Values estimated by a neural network for materials that may not exist

ML-r2SCAN+U gives PbCrLaRb3F12 (C2) (remark: without LO-TO splitting) a top optical phonon of 552 cm⁻¹.

ML-r2SCAN+rVV10 with HSE06 band edges gives an Ir (111) coating on MgGa2O4 (001) (spinel structure) an electron barrier of 2.1 eV.

ML-HSE06 with spin–orbit coupling predicts that Hg0.6875Cd0.3125S/Zn0.3125Mg0.6875Se on InP(001) (remark: this method failed a lab check) has an electron barrier from the first layer into the second of 1.7 eV.

ML-r2SCAN gives the Sr2In2Al4O11(010) surface (P-1) a surface energy of 1.2 J/m².

ML-r2SCAN predicts that Y-doped Mo at 600 K has a free energy of segregation to grain boundaries of -1.4 eV.

ML-r2SCAN predicts that TiMgLa2O6 (P21/c) has an electronic permittivity by r2SCAN of 4.8.

ML-r2SCAN predicts that amorphous Al35Zr34Fe31 oxide (remark: a learned potential made the glass) has a static dielectric constant of 16.

ML-r2SCAN+rVV10 with HSE06 band edges predicts that Ce(001) on ThO2(111) (fluorite structure) has an electron barrier of 1.4 eV.